Estimates for ideal, clean interfaces

the HfIr₃(111)/ZrAl₃(001) interface was studied in surrogate r2SCAN+rVV10, where its work of separation equals 4.72 J/m².

the TaP(001)/CsF(100) interface was studied in surrogate r2SCAN+rVV10 (remark: this method failed a lab check: work of separation), where its work of separation equals 0.96 J/m².

the TiGa₃(001)/bcc W(111) interface was studied in surrogate r2SCAN+rVV10, where its work of separation equals 4.53 J/m².

Within surrogate r2SCAN+rVV10, the TiSi-ended Ti₅Si₃(0001) (Mn5Si3 type)–Hf(0001) interface (remark: this method has passed no lab check, and failed one on pairs that react) is found to have a work of separation of 3.69 J/m².